Learned estimates of DFT results for materials that may not exist (not first-principles results).

[ML-PBEsol+U] CeMgGaF9 (Cc) (remark: without LO-TO splitting): maximum zone-center phonon frequency (no LO-TO splitting) = 603 1/cm
[ML-HSE06+SOC] In0.5Ga0.5As/In0.25Al0.75As0.5Sb0.5 interface, strained to In0.125Ga0.875As (001) (remark: this method failed a lab check): Ev(first layer) - Ev(second layer) = -0.24 eV
[ML-DFT-HSE06] orthorhombic BaYInO4 (Pca21): static dielectric constant ε0 = 17.1
[an ML model of a dielectric-dependent hybrid+SOC] LaScO3/YSc0.5Lu0.5O3 on K0.5Na0.5TaO3(001) (remark: this method failed a lab check): Ev(first layer) - Ev(second layer) = -0.28 eV
[ML-DFT-r2SCAN] tetragonal SrCaZn3Sb2O2 (I4/mmm): estimated Eg = 0.15 eV
[ML-r2SCAN+rVV10] monolayer PtSe2 on Sb(0001): Wad (unrelaxed) = 0.27 J m⁻²
[ML-DFT-r2SCAN] tetragonal KTcF8 (P4/nmm): ΔHf = -2.23 eV/atom
[ML-r2SCAN+rVV10] two-layer MoMgTeO6 (remark: this method failed a lab check): separation energy per unit area = 0.513 J m⁻²